Machine-learning estimates, not calculations

| crystal | method | interface separation energy [J m⁻²] |
|---|---|---|
| hexagonal Be(0001) covered by rutile-type RuO₂(110) | estimated r2SCAN+rVV10 | 3.42 |
| hexagonal close-packed Lu(0001) covered by L12 TmIn₃(111) | estimated r2SCAN+rVV10 | 2.41 |
| Pnma PtSi(101) on Pnma IrGe(001) | estimated r2SCAN+rVV10 | 2.71 |
| B2 SmRh(111) covered by monoclinic MoO₂(010) | estimated r2SCAN+rVV10 | 2.59 |